Surrogate-model predictions

Compound & Space group & System & Theory & Remark & Result \\
\hline
bixbyite In2O3 & Ia-3 & Be on In's site next to N on O's site & ML-estimated HSE06 & - & energy gain upon Be_In(-1) + N_O(+2) → Be_In–N_O(+1) 2.08 eV \\
CaF2 & Fm-3m & Sb_i in the +3 charge state, fluorite-type & ML-predicted r2SCAN & - & kinetic barrier to long-range diffusion 2.01 eV \\
zinc-blende ZnS & F-43m & nearest-neighbor pair of a Be interstitial and a Li_Zn substitution & surrogate HSE06 & - & neutral complex dissociation energy 3.12 eV \\
wurtzite GaN & - & nearest-neighbor pair of a lithium interstitial and potassium on the gallium site & ML-predicted HSE06 & shallow levels aren't counted & +1/0 thermodynamic level below the CBM 2.49 eV \\
SiC & F-43m & In_Si + V_Si complex with charge -1, 3C & ML-estimated HSE06 & - & long-range migration barrier 5.08 eV \\
m-ZrO2 & - & Al_Zr substitutional defect with one As atom in place of a host Zr atom as its nearest neighbour & estimated HSE06 & shallow levels aren't counted & +1/0 level, VBM-referenced 0.83 eV \\
zinc-blende ZnSe & - & Mn on the Zn site next to an extra, interstitial Co atom & ML-estimated HSE06 & - & binding energy (positive if they attract) (Mn_Zn(0) + Co_i(+1) → Mn_Zn–Co_i(+1)) 0.33 eV \\
silicon & - & Ag at a site normally held by Si next to an extra Cr atom between lattice sites & ML-HSE06 & shallow levels aren't counted & transition level for 0/-1 relative to the VBM 0.89 eV \\
2H-WS2 & P63/mmc & C_S substitution next to copper in place of one tungsten atom & estimated HSE06 & shallow levels aren't counted & thermodynamic 0/-1 level above the valence band 0.39 eV \\
cubic BN & - & complex of interstitial Li and the Sc-on-B substitution at nearest-neighbour separation & ML-predicted HSE06 & shallow levels aren't counted & transition level for +1/-1 relative to the VBM 5.13 eV \\
HfZrO4 & Pc & As on O's site next to Ga on O's site, an ordered alloy & surrogate HSE06 & shallow levels aren't counted & thermodynamic charge transition level (-2/-3) from the valence band 4.65 eV \\
HfO2 & Pca21 & La atom occupying a Hf site next to P in place of one O atom & ML-estimated HSE06 & - & binding energy for all-neutral constituents 2.55 eV \\
rutile GeO2 & - & 1NN complex of substitutional C on the O site with the Ni interstitial & ML-estimated HSE06 & - & binding energy (positive if they attract) (C_O(0) + Ni_i(+2) → C_O–Ni_i(+2)) 1.38 eV \\
2H-MoS2 & - & C replacing a S atom paired with a Na atom occupying a Mo site & ML-estimated HSE06 & - & Fermi-level-dependent binding energy at the valence band's top 1.91 eV \\
Sc2O3 & - & Pt on interstitial sites in charge state 0, bixbyite & ML-predicted HSE06 & - & migration energy 1.5 eV \\
crystalline InGaZnO4, with Ga and Zn ordered in rows & - & 1NN complex of the N-on-O substitution with the Al_In substitutional defect & ML-HSE06 & - & complex binding energy with E_F at the conduction band's bottom -0.1 eV \\
Al2O3 & - & Cr on interstitial sites carrying total charge 0, corundum & ML-predicted HSE06 & - & long-range migration barrier 2.92 eV \\
cubic Y2O3 & Ia-3 & interstitial H neighboring interstitial vanadium & estimated HSE06 & - & binding energy ((H_i–vanadium_i)× from H_i′ + vanadium_i•, positive = bound) 0.7 eV \\
Ge & - & interstitial Ti atoms carrying total charge 0, diamond-cubic & ML-r2SCAN & - & migration barrier 1.2 eV \\
α-quartz SiO2 & - & complex of one C atom in an interstitial position and F on the O sublattice at nearest-neighbour separation & surrogate HSE06 & - & binding energy with the Fermi level at the valence band's top -1.68 eV \\
wurtzite BeO & - & Ti substituting for Be next to Ge at a site normally held by Be & ML-HSE06 & - & neutral-state association energy 0.8 eV \\
wurtzite ZnO & - & Al on Zn's site next to N on O's site & estimated HSE06 & shallow levels aren't counted & thermodynamic +1/0 level above the valence band 0.57 eV \\
rutile SnO2 & - & 0 state of Fe atom at an interstitial site & ML-r2SCAN & - & diffusion barrier 0.42 eV \\
zinc-blende SiGe & - & Ba_Si substitution beside Al in place of one Si atom, an ordered alloy & ML-predicted HSE06 & - & binding energy at E_F = the conduction band's bottom -0.35 eV \\
beta-Ga2O3 & C2/m & Ag on Ga's site next to interstitial F & estimated HSE06 & shallow levels aren't counted & transition level above valence band (+1/0) 0.62 eV \\
zinc-blende GaP & - & complex of one Si atom in place of a host Ga atom and Li substituting for Ga at nearest-neighbour separation & ML-HSE06 & shallow levels aren't counted & position of the 0/-1 level above the VBM 0.28 eV \\
rhombohedral LaAlO3 & R-3c & S_O substitutional defect with the Y_Al substitutional defect as its nearest neighbour & ML-HSE06 & - & association energy for S_O(+6) + Y_Al(0) → S_O–Y_Al(+6) 0.66 eV \\
C & Fd-3m & Au_C substitution next to Re substituting for C & surrogate HSE06 & - & binding energy of the complex formed via Au_C(-1) + Re_C(+2) → Au_C–Re_C(+1) 5.96 eV \\
wurtzite AlN & - & H_i interstitial beside Ti in place of one Al atom & estimated HSE06 & shallow levels aren't counted & ε(-1/-2) measured down from the conduction band edge 0.03 eV \\
zinc-blende InP & F-43m & substitutional hafnium on the indium sublattice next to phosphorus substituting for indium & ML-predicted HSE06 & - & binding energy when E_F lies at the conduction band's bottom 0.27 eV \\
SrTiO3 & - & interstitial N atom in charge state +5, tetragonal & estimated r2SCAN & - & diffusion barrier 1.74 eV \\
zinc-blende GaAs & - & Ba on Ga's site next to interstitial H & ML-predicted HSE06 & - & binding energy at E_F = the valence band's top 0.45 eV \\